# A fitted model's guesses

- orthorhombic Sc8CdIn8GeSe17 [Pmma]: ML-r2SCAN+rVV10 predicted energy band gap 0.00 eV
- amorphous Ag89Al11 oxynitride with 60% N: ML-r2SCAN+rVV10 (remark: a learned potential made the glass) energy of formation -0.17 eV per atom
- InP(111)B (F-43m)/Nb2O5(100) (C2/c): ML-r2SCAN+rVV10 with HSE06 band edges valence band step from the substrate to the film 3.24 eV
- NbIr/6H-SiC(000-1): ML-r2SCAN with HSE06 band edges (remark: this method failed a lab check) n-type barrier height 0.92 eV
- tetragonal Li2ZnSnS4 [I-4], temperature: 300: ML-r²SCAN r2SCAN-BTE orientationally averaged lattice thermal conductivity at 300 K in the isotopically pure limit 9.3 W/m-K
- Tc2Ru2N3O [Pmmn]: ML-r²SCAN bulk elastic modulus 315 GPa
- pyrite-type RuSe2, (100) facet: ML-r²SCAN ionization potential (IP) 5.14 eV
- non-crystalline Zr0.44Mg0.31Hf0.25OxNy (N/(N+O) = 0.25): ML-r2SCAN+rVV10 (remark: a learned potential made the glass) modulus of elasticity 143 GPa
- non-crystalline Ga0.52Al0.31Y0.17O1.5: an ML model of a learned potential density (d) 4.09 g/cm^3
- tetragonal CaY2Si2 [P4/mbm]: ML-r²SCAN bulk elastic modulus 70 GPa
- wurtz-stannite Cu2HgSiS4, Li incorporated on the Hg sublattice, in the growth that favours it most: ML-r2SCAN with HSE06 band edges (remark: further charges may be stable) formation energy ΔEf with the Fermi level at the center of the bandgap -0.03 eV
- tetragonal ordered Hf0.8Ti0.2N [I4/m]: ML-r2SCAN, quasi-harmonic to first order direction-averaged linear expansion coefficient αL(300 K) computed with the r2SCAN functional 7.0 10⁻⁶/K
- rhombohedral GeSb2Te4 [R3m], F incorporated on the Te sublattice: ML-r2SCAN+rVV10 with HSE06 band edges (remark: further charges may be stable) acceptor level (0/−) above Ev 0.15 eV
- monoclinic C13H18N2O4 [Cc]: ML-DD-r2SCANH predicted energy band gap 6.19 eV
- Gd2BiO2(001) (I4/mmm)/BP(110) (F-43m) contact: ML-r2SCAN+rVV10 with HSE06 band edges (remark: this method failed a lab check; 4f levels left out) n-type barrier height 1.31 eV
- orthorhombic Fr2SbH [Pnma]: ML-r2SCAN+rVV10 predicted energy band gap 1.04 eV
- LiGdTeO [P3m1]: ML-r²SCAN predicted energy band gap 2.06 eV
- monoclinic ordered MgGeSb1.5P0.5 [C2], at 300 K: ML-r²SCAN isotopically pure lattice thermal conductivity 8.2 W/m-K
- hexagonal Mg5CuSi3 [P63/mcm], (10-10) facet: an ML model of the study of adsorption in HSE06+D4 (starting from r2SCAN's structures) ΔE_F* (HSE06+D4) -2.16 eV
- Ga(010) on BeO(10−10) (wurtzite structure): ML-r2SCAN+rVV10 (remark: this method failed a lab check) work of separation W_sep 0.38 J/m^2
- orthorhombic C8N2Cl4 [P212121], (010) facet: ML-r2SCAN+rVV10 ionization potential (IP) 6.92 eV
- monoclinic P10H8Cl2I2N2Pt [C2/c]: ML-r2SCAN+rVV10 effective mass (holes) 3.00 m0
- 1L-phosphorene on an Os(10-10) electrode: ML-r2SCAN+rVV10 unrelaxed W_sep 5.03 J/m^2
- amorphous Ge80Al20 oxide: ML-HSE (remark: a learned potential made the glass) predicted electronic band gap taking tail states into account 4.73 eV
- trigonal Y3Mn3HgC4 [P3m1], (11-20) facet: an ML model of the study of adsorption in HSE06 (starting from r2SCAN's structures) adsorption energy E_ads of H at the HSE06 level -1.06 eV
- cubic Sr4GeAs4 [P-43n]: ML-r2SCAN+rVV10 shear modulus G 28.9 GPa
- AlxGa1−xAs (x = 0.3125)/InxGa1−xP (x = 0.4375) interface, strained to In0.375Ga0.625P (110): ML-HSE06 + spin-orbit coupling (remark: this method failed a lab check) conduction band step from the first layer to the second layer -0.06 eV
- monoclinic Na2Fe3O6 [C2/m], (10-1) facet: ML-r2SCAN+U+rVV10 ionization potential (IP) 4.93 eV
- β-(AlxGa1−x)2O3 (x = 0.375)/β-AlInxGa1−xO3 (x = 0.5) interface, strained to β-In0.25Ga1.75O3 (010): an ML model of a dielectric-dependent hybrid + spin-orbit coupling (remark: this method failed a lab check) valence band step from the second layer to the first layer 0.11 eV
- non-crystalline Ga6Ge87Sb7: an ML model of a learned potential density (d) 4.97 g/cm^3
- non-crystalline Si0.75Y0.2La0.05O1.875: ML-r²SCAN (remark: a learned potential made the glass) ΔEf -3.12 eV per atom
- ZnAlON [Pmc21], Cl on O's site: ML-r2SCAN with HSE06 band edges (remark: further charges may be stable) donor level (+/0) above Ev 3.42 eV